Surrogate-model predictions

Compound, Method, Remark, Result
TmIn3 (111) on a RbCl (100) substrate, surrogate r²SCAN+rVV10, this method failed a lab check: work of separation, interface separation energy 0.36 J m-2
P63/mmc Ru(10-11) on R-3m RbHoSe2(10-11), surrogate r²SCAN+rVV10, this method failed a lab check: work of separation, interface separation energy 1.51 J m-2
CdTe (110) on a tetragonal PbTiO3 (100) substrate, surrogate r²SCAN+rVV10, -, interface separation energy 0.45 J m-2
Ni (001)/YPO4 (100) (zircon structure) interface, surrogate r²SCAN+rVV10, this method failed a lab check: a work of adhesion's change between two substrates, work of interfacial separation per unit area 1 J m-2
LiPd (0001) on a ScNiBi (110) substrate, surrogate r²SCAN+rVV10, this method failed a lab check: work of separation, interface separation energy 2.32 J m-2
Cmcm ZrSi(010) on R-3m KHoS2(10-14), surrogate r²SCAN+rVV10, this method failed a lab check: work of separation, interface separation energy 0.7 J m-2
V3Sn (100) on a NdSb (100) substrate, surrogate r²SCAN+rVV10, -, interface separation energy 1.85 J m-2
Pm-3m MgPd(111) on P21/m PbTi3O7(100), surrogate r²SCAN+rVV10, this method failed a lab check: work of separation, interface separation energy 1.52 J m-2
TlInSe2 (110) on a HfSe2 (0001) substrate, surrogate r²SCAN+rVV10, -, interface separation energy 0.24 J m-2
P6/mmm SrPd5(0001) on Fm-3m PrH2(110), surrogate r²SCAN+rVV10, -, interface separation energy 2.89 J m-2
GdTaO4 (11-1) on an InTaO4 (11-1) substrate, surrogate r²SCAN+rVV10, -, interface separation energy 2.16 J m-2
Im-3m Li(111) on P-3m1 MgAl2C2(0001), surrogate r²SCAN+rVV10, this method failed a lab check: work of separation, interface separation energy 1.01 J m-2